Rough figures, taken from calculations and perturbed at random

Q: What does approximate HSE06 give for Ar atom at an interstitial site with charge 0 in Al2O3 (space group C2/m) (θ-phase)?
A: The diffusion barrier (along [0 1 0]) is 0.33 eV.

Task: estimate the approximate HSE06 result for the Mg_Hf-Si_Hf complex in polar orthorhombic HfO2 (remark: some electrons of Mg_Hf–Si_Hf(-4) may be the host's own; Mg_Hf–Si_Hf(-4) may not be converged).
Answer: association energy for Mg_Hf(-2) + Si_Hf(-2) → Mg_Hf–Si_Hf(-4) -0.13 eV

Q: What does approximate HSE06 give for an empty O lattice site immediately neighbouring one Cl atom in place of a host O atom in monoclinic ZrO2?
A: The binding energy associated with Cl_O(-1) + v_O(-1) → Cl_O–v_O(-2) is 0.26 eV.

Task: estimate the approximate HSE06 result for a vacant indium site beside gallium at an indium site in bixbyite In2O3 (space group Ia-3).
Answer: neutral binding energy 0.38 eV

Task: estimate the approximate HSE06 result for a nearest-neighbor pair of interstitial nitrogen and a hafnium atom occupying an aluminum site in wurtzite AlN.
Answer: complex binding energy, Hf_Al(+1) + N_i(+1) → Hf_Al–N_i(+2) -0.96 eV